Output of a DFT surrogate for possibly hypothetical materials:

amorphous Ti62Pb32Nb6 oxide / ML-r²SCAN+rVV10 (remark: a learned potential made the glass) / mass density ρm 5.7 g/cm3
Mg5BaAs4 (P-3m1), Cr_Mg center / ML-HSE06 (remark: further charges may be stable) / trap level Et − Ev (1+/0) 0.3 eV
CaRb2SiS4 (Fddd) / ML-r²SCAN+rVV10 / estimated bandgap energy 3.6 eV
monazite-type SrSeO4, V_O^{0} center, O-rich / ML-r2SCAN / formation energy E_f 1.3 eV